Machine-learning estimates, not calculations

Compound & Space group & Case & Method & Remark & Result \\
\hline
monoclinic HfO2 & P21/c & P at an O site next to a N interstitial & ML-predicted HSE06 & shallow levels aren't counted & transition level above valence band (+1/0) 2.92 eV \\
α-Al2O3 & R-3c & missing Al atom beside Li replacing an Al atom & estimated HSE06 & shallow levels aren't counted & -2/-3 ionization level above the VBM 2.15 eV \\
3C-SiC & F-43m & Mg on C's site next to S on C's site & surrogate HSE06 & shallow levels aren't counted & E(+3/+2) − E_VBM 0.13 eV \\